Estimates, from a fitted model

# ML-estimated bulk modulus B [GPa]; ML-estimated thermal conductivity [W/(m K)]; ML-estimated melting point [kelvins]
Y9Te2: 49 3.21 1816
Na2Co2O3: 90 3.92 1400
Nb0.95Fe0.05: 180 31.0 2322
Ga0.47Re0.53Si: 180 16.2 1666
K5Ti5ClO15: 90 2.39 1354
W3Si: 300 35.0 2767
Y0.8Gd0.2B5.9: 170 34.3 2672
Ba0.42K0.58Fe2As2: 55 2.55 1447
Co2SiC: 220 9.1 1614
Mo2P: 250 15.9 2115
TaGa: 190 17.8 1844
Fe3S2: 100 3.57 1287
BaMgSnO4: 110 2.98 1851
Y3Ag4Si4: 100 16.0 1719
K3Sb0.05P0.95: 16 1.15 995
K3Yb2Br9: 16 0.79 914
Ca2Nb2Sr2O9: 120 2.24 2190
Si12S (R-3m): 80 12.6 1356
AlO: 130 22.5 1923
Mg2.2Ni11.8P7: 160 7.2 1395
LiAu3(RhO3)2: 150 6.2 1364
Zn2Si2Tb: 80 23.7 1331
KVCuF8: 21 1.10 638
Ba3W0.03Mo0.97NbO8.5: 70 1.11 1740
Sr3Ta2Br2O13: 67 1.35 1452
Y2NSi2: 110 16.5 1960
FeI3 (R-3c): 14 1.04 644
V6Sn3MoPbO25: 67 2.13 1253
TlAl0.96Ga0.04O2: 71 2.40 1380
Li2CrO3 (C2/m): 110 4.00 1416
Al4Fe2O9: 210 9.1 1921
Zn3MnO2(BO3)2: 140 3.23 1322